Q: What does ML-HSE06 hybrid DFT give for YTeBr in Pmmn, No. 59?
A: The predicted band gap is 2.05 eV.

Q: What does ML-HSE06 hybrid DFT give for Fr₂RbYF₆ in Fm-3m, No. 225?
A: The predicted band gap is 8.00 eV.

Q: What does ML-HSE06 hybrid DFT give for TlBi₂Se₄ in R-3m, No. 166?
A: The predicted band gap is 0.00 eV.

Q: What does ML-HSE06 hybrid DFT give for C6H4BrNO2Pb in C2/c?
A: The predicted band gap is 3.69 eV.

Q: What does ML-HSE06 hybrid DFT give for Sb₂Mn₃ in P4₁32, No. 213?
A: The predicted band gap is 0.03 eV.

Q: What does ML-HSE06 hybrid DFT give for Fe₂ReGe₃F₁₈ in P-1, No. 2?
A: The predicted band gap is 2.47 eV.

Task: estimate the ML-HSE06 hybrid DFT result for La₃Pa₉Pt₈O₄ in Pm-3m, No. 221.
Answer: predicted band gap 0.00 eV

Q: What does ML-HSE06 hybrid DFT give for Na₄Al₄Si₁₉ in I-43m, No. 217?
A: The predicted band gap is 0.89 eV.

Task: estimate the ML-HSE06 hybrid DFT result for CaCu2GaTe4 in I-42m.
Answer: predicted band gap 0.00 eV

Q: What does ML-HSE06 hybrid DFT give for FrCoTaO₂F₄ in P-1, No. 2?
A: The predicted band gap is 4.52 eV.

Q: What does ML-DD-RSH-CAM with spin-orbit coupling give for Ga₂Sb₂C₄N₂H₁₆Ba₇ in C2/c, No. 15?
A: The predicted band gap is 2.68 eV.

Task: estimate the ML-PBE0 result for TlZrPO₆ in P2/m, No. 10.
Answer: predicted band gap 3.78 eV